tetragonal K₃Ta₄Mo₈S₂₄ (#139) by ML-r2SCAN → bulk modulus 34 GPa
amorphous silicon aluminum zinc oxide (Al/(Si+Al+Zn) = 0.24, Zn/(Si+Al+Zn) = 0.09) by ML-r2SCAN (remark: a learned potential made the glass) → static dielectric constant 5.0
1L-PdS₂ on a HfSiS electrode by ML-r²SCAN+rVV10 with HSE06 band edges (remark: this method failed a lab check) → electron barrier 0.8 eV
amorphous Hf49Y23Nb19Ni9 oxide by ML-r²SCAN+rVV10 (remark: a learned potential made the glass) → Young's modulus 126 GPa
amorphous Zr57Ta37Nb6 oxide by ML-r²SCAN+rVV10 (remark: a learned potential made the glass) → density 6.4 g/cm³
orthorhombic Ce₃Re₂O₉ (#19) by ML-r2SCAN → shear modulus 62 GPa
Ge₁₋ₓSnₓ (x = 0.125)/Si₁₋ₓGeₓ (x = 0.40625) (substrate: InP(001)) by ML-HSE06+SOC (remark: this method failed a lab check) → hole barrier from the first layer into the second 0.3 eV
orthorhombic Tl₃YAs₄ (#65) by ML-r²SCAN+rVV10 → plasma frequency 3.1 eV
amorphous Ni-P-Zr (18 at.% P and 18 at.% Zr, balance Ni) by ML-r2SCAN (remark: a learned potential made the glass; the modulus is about 15% above a fully relaxed glass's) → Young's modulus 129 GPa
tetragonal RhMg₅Al₄ (#123), (105) face by ML-r2SCAN → work function 3.9 eV
triclinic Na₃TlGa₄B₄₂Se₂₁ (#1), (111) face by ML-r²SCAN+rVV10 → ionization potential 4.8 eV
TaPt₂ on top of β-Ga₂O₃ (100) by ML-r²SCAN with HSE06 band edges (remark: this method failed a lab check) → electron barrier 0.6 eV
LaOCl (001) [P4/nmm] on top of Li₂PtO₂ (001) [Immm] by ML-r²SCAN+rVV10 with HSE06 band edges → valence offset (film less substrate) -3.2 eV
tetragonal Sr₃Sc₂O₆ (#139), substitutional Co on the Sc site, at the allowed chemical potentials that minimize its formation energy by ML-r²SCAN with HSE06 band edges (remark: further charges may be stable) → formation energy with Fermi level in mid gap 0.1 eV
hexagonal Li₂Zr₇Zn₃NiC₃N₁₃ (#176), diffusion of interstitial Zn, ion charge: 2, path: the easiest by ML-HSE06 on a learned potential's paths → migration barrier 0.7 eV
monoclinic beryllium tungstate (#13), Be diffusion via vacancies, ion charge: 2, path: the easiest by ML-r²SCAN on a learned potential's paths → migration barrier 1.8 eV